formula  theory  remark  n-type Schottky barrier [eV]
TiN (110)/monolayer SnS2  ML-r2SCAN+rVV10 with HSE06 band edges  this method failed a lab check  0.42
As (0001)/monolayer Sb2Te3  ML-r2SCAN+rVV10 with HSE06 band edges  this method failed a lab check  -0.11
Ru (11-20)/monolayer HfSe2  ML-r2SCAN+rVV10 with HSE06 band edges  this method failed a lab check  0.40
VS2/monolayer TiS3  ML-r2SCAN+rVV10 with HSE06 band edges  this method failed a lab check  0.80
monolayer PtS2 on Ir(111)  ML-r2SCAN+rVV10 with HSE06 band edges  this method failed a lab check  1.27
TaC (100)/monolayer MoS2  ML-r2SCAN+rVV10 with HSE06 band edges  this method failed a lab check  0.20
Ag (110)/monolayer WSi2N4  ML-r2SCAN+rVV10 with HSE06 band edges  this method failed a lab check  0.50
Fe (110)/monolayer α-In2Se3 (tetrahedral In down)  ML-r2SCAN+rVV10 with HSE06 band edges  this method failed a lab check  0.36